A fitted model's guesses for possibly hypothetical materials

With ML-r2SCAN+rVV10 with HSE06 band edges, we obtain for oxygen at the antimony position (OSb) in rhombohedral AgSbTe₂ (silver antimony telluride) (R3m, rhombohedral) (in the growth environment that most promotes this defect) (remark: further charges may be stable) a defect formation enthalpy with the Fermi energy at midgap of 1.10 eV.